Surrogate-model predictions

Crystal  Theory  Remark  Ideal work of separation [J/m²]
Pm-3m ScPd3(110) on P63/mmc Ti(10-11)  ML-predicted r²SCAN+rVV10  -  4.5
film of CuZn(110) on Si-ended La₂SiO₅(010)  ML-predicted r²SCAN+rVV10  this method failed a lab check: a work of adhesion's change between two substrates  0.75
P4₂/mnm CrO₂(110)/P2₁/m TiS₃(001)  ML-predicted r²SCAN+rVV10  this method failed a lab check: work of separation  0.46
P4/mmm MnPt(101)/P6₃/mmc SrAgP(101̄0)  ML-predicted r²SCAN+rVV10  this method failed a lab check: work of separation  1.58
Fm3̄m Pd(100)/Pnnm CuSe₂(010)  ML-predicted r²SCAN+rVV10  -  2.17
film of TiAl(101) on Nb₂O₅(110)  ML-predicted r²SCAN+rVV10  this method failed a lab check: a work of adhesion's change between two substrates  2.18
Pnma CoB(210)/Fm3̄m YSe(100)  ML-predicted r²SCAN+rVV10  -  2.42
I4/mmm ZrAl₃(001)/F4̄3m CdTe(100)  ML-predicted r²SCAN+rVV10  this method failed a lab check: work of separation  1.19
Fm3̄m Ni(111)/R3̄ Ba₂BiSbO₆(0001)  ML-predicted r²SCAN+rVV10  this method failed a lab check: work of separation  0.72
P4/mmm FeNi(001)/I4/mmm SnF₄(001)  ML-predicted r²SCAN+rVV10  this method failed a lab check: work of separation  1.73
film of Rh(001) on SnO2-ended BaSnO₃(001)  ML-predicted r²SCAN+rVV10  this method failed a lab check: a work of adhesion's change between two substrates  2.28
Pnma PtSi(101)/Fm3̄m Co₂MnSi(110)  ML-predicted r²SCAN+rVV10  -  3.34